Machine-learning estimates, not calculations

When Au atom at an interstitial site carrying total charge -1 in InGaAs2 (space group P-4m2) (ordered zinc-blende) is calculated with ML-predicted r2SCAN, the activation energy for migration is 0.58 eV.

We ran estimated r2SCAN on the Al_N-V_N pair in rock-salt TiN and found that its migration enthalpy is 4.08 eV.

When Bi_int, q = +1 in Y3Al5O12 (space group Ia-3d) (garnet) is calculated with surrogate r2SCAN, the energy barrier for diffusion (excluding formation) is 0.91 eV.

We ran ML-r2SCAN on C_Ni + V_Ni complex in fcc Ni and found that its activation energy for migration is 1.27 eV.

When interstitial Sb atoms in charge state 0 in AlAs (space group F-43m) (zinc-blende) is calculated with estimated r2SCAN, the migration energy is 0.85 eV.

When S(i) in charge state -2 in SiGe (space group F-43m) (ordered zinc-blende) is calculated with estimated r2SCAN, the hopping barrier for long-range diffusion is 1.25 eV.

When the interstitial Fe atom, q = +1 in zinc-blende ZnSe is calculated with surrogate HSE06, the kinetic barrier to long-range diffusion is 0.39 eV.

When interstitial P atoms with charge +1 in TiO2 (space group I41/amd) (anatase) is calculated with ML-estimated r2SCAN, the migration enthalpy is 1.38 eV.

We ran ML-r2SCAN on C on interstitial sites [-2] in MgO (space group Fm-3m) (rock-salt) and found that its migration energy is 2.13 eV.

When Y(i) in the +3 charge state in hexagonal La2O3 is calculated with ML-r2SCAN, the energy barrier for diffusion (excluding formation) is 1.67 eV.

When La on Zn moving with a neighbouring V_Zn in the -1 charge state in ZnO (wurtzite) is calculated with estimated r2SCAN, the migration enthalpy is 1.58 eV.

When migration of interstitial bismuth in HfSiO4 (space group I41/amd) (zircon-type, charge +5) is calculated with estimated HSE06, the kinetic barrier to long-range diffusion is 1.93 eV.

We ran surrogate r2SCAN on interstitial As diffusion in LaAlO3 (space group R-3c) (rhombohedral, charge -1) and found that its migration barrier is 0.99 eV.

We ran ML-r2SCAN on I in interstitial configuration carrying total charge +1 in LiTaO3 (rhombohedral) and found that its diffusion barrier is 1.26 eV.

We ran ML-r2SCAN on B on the Ga site paired with a Ga vacancy [-3] in GaP (zinc-blende) and found that its kinetic barrier to long-range diffusion is 2.36 eV.

We ran estimated r2SCAN on strontium hopping via vacancies in In2O3 (space group Ia-3) (bixbyite, on In's site, paired with a vacancy of In, charge -4) and found that its migration energy is 2.28 eV.